Machine-learning estimates, not calculations

## lithium aluminate (100) (γ-LiAlO2 structure)–titanium aluminide (101) interface
ML-estimated r2SCAN+rVV10 results
remark: this method failed a lab check: a work of adhesion's change between two substrates
work of separation: 0.8 J/m²

## cesium chloride (110) [Pm-3m]/KYS2(10-14) [R-3m] junction
ML-estimated r2SCAN+rVV10 results
work of separation: 0.4 J/m²

## Fm-3m Co2MnSi(111) on Pbcn Mo2C(010)
ML-estimated r2SCAN+rVV10 results
work of separation: 4.8 J/m²

## Fm-3m HfN(100) on Pbam Ca2SnO4(010)
ML-estimated r2SCAN+rVV10 results
remark: this method failed a lab check: work of separation
work of separation: 2.7 J/m²

## P63/mmc MnAs(10-10) on Fm-3m Na2O(111)
ML-estimated r2SCAN+rVV10 results
remark: this method failed a lab check: work of separation
work of separation: 0.5 J/m²

## titanium aluminide (110) [P4/mmm]/TiRu(100) [Pm-3m] junction
ML-estimated r2SCAN+rVV10 results
work of separation: 4.9 J/m²

## MgAg(100) [Pm-3m]/SrMg(110) [Pm-3m] junction
ML-estimated r2SCAN+rVV10 results
work of separation: 1.7 J/m²

## P4mm BaTiO3(100) on R-3m TlErS2(0001)
ML-estimated r2SCAN+rVV10 results
work of separation: 0.3 J/m²

## Sr(001) on W-ended WC(0001) (tungsten carbide structure)
ML-estimated r2SCAN+rVV10 results
remark: this method has passed no lab check, and failed one on pairs that react
work of separation: 1.8 J/m²

## cadmium uranate (010) [Cmmm]/silica(001) [I-42d] junction
ML-estimated r2SCAN+rVV10 results
work of separation: 1.9 J/m²

## tin dioxide (110) (rutile structure)–platinum(001) interface
ML-estimated r2SCAN+rVV10 results
remark: this method failed a lab check: a work of adhesion's change between two substrates
work of separation: 1.7 J/m²

## Pm-3m TbHg(110) on Pnma BaCO3(101)
ML-estimated r2SCAN+rVV10 results
remark: this method failed a lab check: work of separation
work of separation: 1 J/m²